Surrogate-model predictions

| compound | method | remark | work of separation [J/m²] |
|---|---|---|---|
| Fd-3m ZnGa₂O₄(100) covered by P2₁/m ZrTe₃(001) | surrogate r2SCAN+rVV10 | this method failed a lab check: work of separation | 0.38 |
| P2/c ScTaO₄(110) covered by Fm-3m HfB₁₂(110) | surrogate r2SCAN+rVV10 | this method failed a lab check: work of separation | 2.22 |
| I4/mcm W₂B(101) covered by Fd-3m HfW₂(110) | surrogate r2SCAN+rVV10 | - | 6.98 |
| P63/mmc C(0001) on Pm-3m YPt3(111) | surrogate r2SCAN+rVV10 | - | 0.69 |